Estimates, from a fitted model

For each compound: ML-estimated fundamental band gap [electron volts]; ML-estimated static dielectric constant; ML-estimated hardness H [GPa]
thulium lutetium silver oxide Tm3Lu2Ag3O9 is 3.42 13.6 5.6
Mg9Ag6Sn3Se14S4 is 1.88 9.6 1.80
Ru6Ge6O24Ag12 (space group R-3, no. 148) is 1.43 9.9 3.90
La5Cu6.33S7O3.7N0.3 (space group Imma) is 1.97 20.6 3.53
Ba2SiSe2S2 is 3.38 11.8 2.08
Rb2SeI6 is 1.27 9.6 0.64
CsPbI0.7Br2.3 is 2.25 20.3 0.418
rubidium copper bismuth sulfide Rb4Cu3Bi9S17 is 0.66 41.5 1.34
cadmium calcium oxide Cd0.12Ca0.88O (space group Fm-3m, no. 225) is 5.46 12.4 5.6
Ga2SiAg2Se6 is 2.33 10.1 2.93
KTa3S2O12 is 4.01 26.7 5.4
YbSb2S3.92Se0.08 is 1.07 39.5 1.43
Be0.2Zn0.8O is 3.88 8.1 6.4
Na2CdSnS3.3Se0.7 is 2.48 9.3 1.28
iron cobalt niobium oxide Fe2.9Co0.1NbO7 is 1.93 22.7 7.5
Sb0.8Al1.2Se3 (space group Pnma, no. 62) is 1.66 22.8 1.33
sodium indium tin selenide Na2In2SnSe6 is 2.20 9.7 1.39
SrSn6S8 is 1.28 33.7 1.16
K1.9Na0.1Ga3CuSe6 is 1.76 9.7 2.09
barium sodium tantalum oxide Ba4NaTa3O12 is 4.20 38.6 8.9
barium gallium silver telluride BaGaAgTe3 is 1.17 13.8 1.48
hafnium titanium selenide Hf0.21Ti0.79Se2 is 0.10 66 1.52
cesium magnesium zinc telluride Cs1.88Mg0.12ZnTe2 is 2.84 8.1 0.96
Eu0.3Dy0.7ScCuS3 is 1.51 20.1 3.46